1. Na3Bi2(PO4)3 [C2/c, #15]: ML-DFT (r2SCAN) shear modulus 34 GPa
2. Ca3AsPO6 [Pm, #6]: ML-DFT (r2SCAN) shear modulus 36 GPa
3. HgBe2Se3 [I-4m2, #119]: ML-r2SCAN+rVV10 shear modulus 33 GPa
4. Sc2TcIn [C2/m, #12]: ML-r2SCAN+rVV10 shear modulus 42 GPa
5. W36C19 [Cm, #8]: ML-DFT (r2SCAN) shear modulus 181 GPa
6. Pt3Cu21Ag2Au10 [P4/mmm, #123]: ML-DFT (r2SCAN) shear modulus 42 GPa
7. MnNiPd6 [F-43m, #216]: ML-DFT (r2SCAN) shear modulus 54 GPa
8. Ca2Mg6AlZn19Ni4 [P2_1/c, #14]: ML-DFT (r2SCAN) shear modulus 42 GPa